All values below are estimates from a machine-learned model of what the named method would give, not calculations or measurements. Some random noise has been added.

Surrogate r2SCAN+rVV10 film-substrate work of separation (including relaxation, with the impurity remaining on the surface where it is more stable) for the Cr(110)/Ta2C(01-11) interface with Cl at a dose of 1.0e15 cm^-2 (remark: this method has passed no lab check, and failed one on pairs that react): about 1.05 J m-2.
Question: For the Rh(111)/α-cristobalite-structured SiO2(101) stack with 7.3 atoms/nm² of Mg between the layers (remark: this method failed a lab check: a work of adhesion's change between two substrates), what is the relaxed separation work in surrogate r2SCAN+rVV10? Answer: 1.30 J m-2.
Modelling Ga(010) on polar orthorhombic hafnia-structured ZrO2(110) with 8.1e14 O atoms per square centimetre trapped beneath the film (remark: not checked against measurements) with surrogate DFT (r2SCAN), one finds that the impurity-modified work of separation is 1.58 J m-2.
The surrogate r2SCAN+rVV10 functional places the work of adhesion (energy per area to part the interface into relaxed surfaces, leaving the impurity where the energy is lower) for Mo(110)/Ni2Si(100) with 7.7e14 atoms/cm² of S between film and substrate (remark: this method has passed no lab check, and failed one on pairs that react) at 1.6 J m-2.
Next is the Ag(111)/baddeleyite-structured HfO2(001) boundary decorated with 1.2e15 S atoms per square centimetre (remark: not checked against measurements), where surrogate DFT (r2SCAN) puts the work of adhesion (energy per area to part the interface into relaxed surfaces, leaving the impurity where the energy is lower) at about 0.0 J m-2.
If surrogate DFT (r2SCAN) is used for a film of RuAl(110) on ReB2(11-20) with B at a coverage of 1/4 ML at the interface (remark: not checked against measurements), the resulting relaxed work of separation (impurity left on the energetically preferred surface) is about 4.6 J m-2.
This section concerns CuAu(101) in contact with 4H-structured SiC(11-20) across an interface containing H at a coverage of 0.44 ML (remark: not checked against measurements), whose work of separation (relaxed separated slabs minus the joined interface, per unit area, with the impurity on its preferred side) in surrogate DFT (r2SCAN) is 0.93 J m-2.
